Estimates, from a fitted model

Columns: ML-estimated E_g [electron volts]; ML-estimated volume per atom [Å³]; ML-estimated highest phonon frequency [cm⁻¹]; ML-estimated compression modulus [GPa]; ML-estimated formation enthalpy [eV/atom]
Tm(NdS<sub>2</sub>)<sub>3</sub>, 2.23 23.1 333 79 -2.36
Ge<sub>0.1</sub>Pb<sub>0.9</sub>Se<sub>0.9</sub>O<sub>0.1</sub>, 0.40 27.6 133 47.2 -0.51
BiC3O9 (P-1), 2.73 14.09 1786 19.8 -1.16
H<sub>2</sub>Sr<sub>4</sub>Si<sub>8</sub>O<sub>21</sub>, 7.20 12.57 1692 82 -3.11
HfS1.5Se0.5, 1.69 23.0 321 38.5 -1.71
Ga<sub>6</sub>AsP<sub>5</sub>, 2.13 20.6 380 84 -0.50
PdCa<sub>2</sub>O<sub>4</sub>, 1.63 12.34 623 133 -2.21
Rb0.8Cs0.2TbSe2, 2.91 31.1 184 37.9 -1.97
Li<sub>3</sub>Ta<sub>2</sub>Ag<sub>3</sub>Se<sub>8</sub>, 2.19 26.2 341 17.6 -0.79
Mg<sub>3</sub>Sb<sub>1.58</sub>Bi<sub>0.42</sub>, 0.41 26.5 251 41.2 -0.46
Mn<sub>0.14</sub>Pb<sub>0.86</sub>I<sub>2</sub>, 2.47 40.1 134 16.4 -0.62
Co<sub>2</sub>SO, 1.25 12.49 509 111 -0.78
Te<sub>0.192</sub>RhS<sub>1.728</sub>, 0.61 16.59 402 120 -0.52
Sb<sub>5</sub>S<sub>7</sub>I, 1.60 26.0 321 24.9 -0.29
Ca<sub>4</sub>ZrMn<sub>3</sub>O<sub>12</sub>, 1.78 10.93 751 170 -2.85
Mn<sub>2</sub>OS (P6<sub>3</sub>mc, no. 186), 2.95 16.39 501 78 -1.46
BaAg2Se2, 1.63 25.9 163 46.9 -1.03
NaGaSnS<sub>4</sub>, 2.78 25.2 398 22.8 -0.87
Cs<sub>2</sub>Hg<sub>3</sub>(SnSe<sub>4</sub>)<sub>2</sub>, 1.90 32.6 257 17.3 -0.62
La0.6Pr0.4GaO3, 4.42 12.14 703 164 -3.06
Sr2SnGe2S6O, 2.71 24.3 656 40.4 -1.32
FeAs<sub>2</sub>Se<sub>4</sub>, 0.85 23.1 294 29.1 -0.23
Sn<sub>0.95</sub>Ti<sub>0.05</sub>I<sub>2</sub>, 2.01 38.5 148 17.3 -0.49
Y<sub>10</sub>Se<sub>14</sub>O, 2.05 24.6 300 70 -2.27